ML-HSE06 + SOC gives GaAs0.6875P0.3125/In0.25Al0.75P on InP(001) (remark: this method failed a lab check) a hole barrier from the first layer into the second of 0.68 eV.
ML-HSE06 + SOC gives the junction between Hg<sub>0.375</sub>Cd<sub>0.125</sub>Mg<sub>0.5</sub>Te and ZnCdTe (Zn content 18.75%), (001) orientation, at the in-plane lattice constant of CdTe (remark: this method failed a lab check) a hole barrier from the first layer into the second of -0.13 eV.
ML-HSE06 + SOC predicts that the junction between In<sub>0.1875</sub>Al<sub>0.6875</sub>Ga<sub>0.125</sub>N and AlGaN (Al content 75%), (0001) orientation, at the in-plane lattice constant of Al<sub>0.0625</sub>Ga<sub>0.9375</sub>N (remark: this method failed a lab check) has a hole barrier from the first layer into the second of 0.16 eV.
ML-HSE06 + SOC gives GaAs0.875Sb0.125/In0.125Al0.875As on In0.5625Al0.4375P(001) (remark: this method failed a lab check) a hole barrier from the first layer into the second of 0.65 eV.